Estimates for ideal, clean interfaces

Calculations on cubic CoO(100)/hexagonal MoTe2(0001) with ML-r2SCAN+rVV10 yield a work of interfacial separation of 0.63 J/m². Calculations on fcc Pd(110)/rhombohedral SbI3(01-12) with ML-r2SCAN+rVV10 (remark: this method failed a lab check: work of separation) yield a work of interfacial separation of 2.09 J/m².